Estimates, from a fitted model

Columns: ML-estimated volume per atom [Å³]; ML-estimated enthalpy of formation [eV per atom]; ML-estimated thermal conductivity κ [W/m·K]; ML-estimated compression modulus [gigapascals]; ML-estimated melting point [K]
FeCuF$_6$ is 12.38 -2.08 2.87 22.9 744
monoclinic Ca$_3$GeSe$_4$Cl$_2$ (space group #14) is 26.2 -1.75 0.98 35.4 1179
ScAsS is 18.02 -1.52 6.2 100 1645
NaEu(MoO$_4$)$_2$ is 13.95 -2.51 2.98 81 1386
Lu2NdSbO7 is 13.15 -3.25 1.51 171 2311
Ba$_2$MnGe$_2$Se$_6$O is 28.0 -1.34 0.83 38.3 1188
monoclinic KGdGe$_2$O$_6$ (space group #15) is 14.70 -2.52 2.74 77 1556
KN$_2$ is 18.54 -0.14 4.91 22.8 684
Si5HOS4I5 is 30.3 -0.62 1.45 10.7 553
Ca$_2$Si$_{0.3}$Ge$_{0.7}$Se$_4$ is 26.5 -1.43 1.10 40.3 1327
tetragonal Ca$_8$Ge$_3$N$_5$ (space group #139) is 19.03 -0.90 12.9 70 1542
Al2CoCl6O is 23.0 -1.81 1.42 17.8 640
DyGaSe3 is 25.3 -1.43 1.06 49.8 1314
Na$_7$H$_5$S$_2$Br$_2$N is 18.25 -0.94 1.28 20.1 760
ScAlCo$_4$ is 13.09 -0.38 20.1 153 1608
SrCuGe4O10 is 13.15 -2.03 2.86 86 1502
monoclinic Li$_3$BH$_6$ (space group #14) is 8.69 -0.36 3.27 20.0 589
Sr$_2$LiNb$_3$O$_{10}$ is 13.10 -3.04 1.49 112 1732
K$_4$Co$_2$As$_2$O$_7$F$_6$ is 14.83 -2.17 1.87 43.7 1004
Rb$_2$DyGaGe$_4$O$_{12}$ is 15.43 -2.30 1.92 75 1505
CdHg3Te4 (space group I-42m) is 33.7 -0.23 1.16 41.2 945
Ba$_2$Ta$_2$Ni$_2$O$_9$ is 13.08 -2.76 2.64 121 2109
Cs$_2$In$_2$Sb$_3$ is 39.8 -0.42 0.82 19.3 892
PrNaV$_4$O$_{12}$ is 14.04 -2.63 2.26 68 1261